Machine-learning estimates, not calculations

Task: estimate the estimated r²SCAN+rVV10 result for Ti2O(0001) (P-3m1) on top of HgIn(10-14) (R-3m).
Answer: separation work 2.66 J/m^2

Q: What does estimated r²SCAN+rVV10 give for Pm-3m HoHg(110) on Fm-3m BaS(100) (remark: this method failed a lab check: work of separation)?
A: The separation work is 0.87 J/m^2.

Task: estimate the estimated r²SCAN+rVV10 result for Cu(001) on GeO2(100) (rutile structure) (remark: this method failed a lab check: a work of adhesion's change between two substrates).
Answer: ideal work of separation (W_sep) 0.88 J/m^2

Task: estimate the estimated r²SCAN+rVV10 result for Pm-3m NbIr3(100) on P4/nmm TmOI(001) (remark: this method failed a lab check: work of separation).
Answer: separation work 1.12 J/m^2

Task: estimate the estimated r²SCAN+rVV10 result for Sn(100) on ThO2(111) (fluorite structure) (remark: this method failed a lab check: a work of adhesion's change between two substrates).
Answer: ideal work of separation (W_sep) 0.47 J/m^2

Task: estimate the estimated r²SCAN+rVV10 result for Fd-3m TiW(110) [bcc (110)] on Fm-3m Ag(111).
Answer: separation work 2.89 J/m^2

Q: What does estimated r²SCAN+rVV10 give for Im-3m Nb(110) on F-43m TiPtGe(110) (remark: this method failed a lab check: work of separation)?
A: The separation work is 3.91 J/m^2.

Q: What does estimated r²SCAN+rVV10 give for Rh(111) (Fm-3m) on top of RuGa2(001) (Fddd) (remark: this method failed a lab check: work of separation)?
A: The separation work is 4.71 J/m^2.

Q: What does estimated r²SCAN+rVV10 give for WC(11-20) (P-6m2) on top of W5Si3(101) (I4/mcm)?
A: The separation work is 5.53 J/m^2.

Q: What does estimated r²SCAN+rVV10 give for PtSn(10-11) (P63/mmc) on top of MgGeAs2(001) (I-42d) (remark: this method failed a lab check: work of separation)?
A: The separation work is 1.94 J/m^2.

Q: What does estimated r²SCAN+rVV10 give for F-43m ScPtSb(110) on Cc Ga2Se3(010)?
A: The separation work is 1.15 J/m^2.

Task: estimate the estimated r²SCAN+rVV10 result for W(111) (Im-3m) on top of MgB2(10-11) (P6/mmm).
Answer: separation work 3.52 J/m^2